Estimated by a model fitted to DFT

Interstitial Cl next to interstitial H in zinc-blende GaP (F-43m) was studied in estimated HSE06 (remark: shallow levels aren't counted), where its transition level above valence band (+2/0) equals 0.49 eV.
Within ML-HSE06, a defect pair of a substitutional beryllium impurity at the silicon site and a substitutional bromine impurity at the carbon site in 4H-silicon carbide (P63mc) (remark: shallow levels aren't counted) is found to have a transition level above valence band (0/-1) of 2.65 eV.
F on N's site next to interstitial Mn in wurtzite GaN (P63mc) was studied in estimated HSE06 (remark: shallow levels aren't counted), where its transition level above valence band (+1/0) equals 2.51 eV.
Within surrogate HSE06, Br on Ge's site next to C on Si's site in zinc-blende SiGe (F-43m) (an ordered alloy) (remark: shallow levels aren't counted) is found to have a transition level above valence band (+2/+1) of 0.25 eV.
Within ML-predicted HSE06, a defect pair of the sodium interstitial and interstitial oxygen in IGZO (P2/m) (ordered alloy phase) (remark: shallow levels aren't counted) is found to have a transition level above valence band (+2/+1) of 0.29 eV.
A defect pair of a substitutional iron impurity at the indium site and a substitutional niobium impurity at the indium site in indium phosphide was studied in ML-predicted HSE06 (remark: shallow levels aren't counted), where its transition level above valence band (+1/0) equals 1.04 eV.
Within estimated HSE06, a defect pair of a substitutional magnesium impurity at the hafnium site and a substitutional phosphorus impurity at the zirconium site in HZO (Pc) (ordered alloy phase) (remark: shallow levels aren't counted) is found to have a transition level above valence band (-3/-5) of 5.24 eV.
Within ML-estimated HSE06, a defect pair of a substitutional fluorine impurity at the oxygen site and a substitutional lanthanum impurity at the hafnium site in m-hafnium oxide (remark: shallow levels aren't counted) is found to have a transition level above valence band (+2/+1) of 0.2 eV.
Within estimated HSE06, a defect pair of a substitutional hafnium impurity at the zirconium site and the nitrogen interstitial in monoclinic zirconia (P21/c) (remark: shallow levels aren't counted) is found to have a transition level above valence band (+1/-1) of 2.54 eV.
Vanadium (V, which isn't a vacancy) on Si's site next to a vacancy of Si in diamond cubic Si (Fd-3m) was studied in ML-estimated HSE06 (remark: shallow levels aren't counted), where its transition level above valence band (+1/0) equals 0.07 eV.
Within surrogate HSE06, a defect pair of a substitutional calcium impurity at the lanthanum site and a substitutional gallium impurity at the lanthanum site in rhombohedral lanthanum aluminate (remark: shallow levels aren't counted) is found to have a transition level above valence band (+2/+1) of 0.14 eV.
Fe on Al's site next to Mg on Al's site in α-Al2O3 (R-3c) was studied in ML-estimated HSE06 (remark: shallow levels aren't counted), where its transition level above valence band (0/-1) equals 1.68 eV.
K on Sc's site next to P on O's site in cubic Sc2O3 (Ia-3) was studied in ML-estimated HSE06 (remark: shallow levels aren't counted), where its transition level above valence band (+1/-1) equals 3.12 eV.
Within surrogate HSE06, a defect pair of a substitutional silicon dopant and the copper interstitial in cubic diamond (carbon) (remark: shallow levels aren't counted) is found to have a transition level above valence band (+1/0) of 3.35 eV.
B on Si's site next to O on Si's site in α-quartz SiO2 (P3221) was studied in ML-estimated HSE06 (remark: shallow levels aren't counted), where its transition level above valence band (-2/-3) equals 6.32 eV.
A defect pair of a substitutional tellurium impurity at the oxygen site and the copper vacancy in cuprous oxide (Pn-3m) was studied in ML-predicted HSE06 (remark: shallow levels aren't counted), where its transition level above valence band (+2/+1) equals 0.36 eV.
Fe on Mg's site next to La on Mg's site in MgO (Fm-3m) was studied in ML-estimated HSE06 (remark: shallow levels aren't counted), where its transition level above valence band (+3/+2) equals 0.13 eV.
Within ML-HSE06, a defect pair of a substitutional gallium impurity at the aluminum site and a substitutional silicon impurity at the nitrogen site in aluminum nitride (remark: shallow levels aren't counted) is found to have a transition level above valence band (+3/+2) of 1.06 eV.
A defect pair of a substitutional zinc impurity at the indium site and the oxygen vacancy in bixbyite indium oxide was studied in ML-HSE06 (remark: shallow levels aren't counted), where its transition level above valence band (+2/+1) equals 0.22 eV.
A defect pair of a substitutional copper impurity at the gallium site and a substitutional hafnium impurity at the gallium site in beta-gallium oxide (C2/m) was studied in ML-predicted HSE06 (remark: shallow levels aren't counted), where its transition level above valence band (0/-1) equals 2.38 eV.
A defect pair of a substitutional fluorine impurity at the oxygen site and the potassium interstitial in rutile titanium dioxide (P42/mnm) was studied in ML-predicted HSE06 (remark: shallow levels aren't counted), where its transition level above valence band (+2/+1) equals 3.13 eV.
Within ML-HSE06, a defect pair of a substitutional sodium dopant and the oxygen interstitial in germanium (remark: shallow levels aren't counted) is found to have a transition level above valence band (+1/-1) of 0.11 eV.
A defect pair of a substitutional aluminum impurity at the germanium site and a substitutional titanium impurity at the germanium site in alpha-quartz germanium dioxide was studied in surrogate HSE06 (remark: shallow levels aren't counted), where its transition level above valence band (+1/0) equals 0.64 eV.
Within estimated HSE06, interstitial Co next to interstitial vanadium (V, which isn't a vacancy) in ceria (CeO2) (Fm-3m) (remark: shallow levels aren't counted) is found to have a transition level above valence band (+3/+2) of 2.37 eV.